Formula, Space group, Method, Estimated E_gap [eV]
Hf3W, Ibam, ML-r2SCAN, 0.0
SrV2O5, Pmmn, ML-r2SCAN, 1.2
Mg4ZnO5, C2/m, ML-r2SCAN, 4.4
Nb2Co2GaSb, Pna21, ML-r2SCAN, 0.8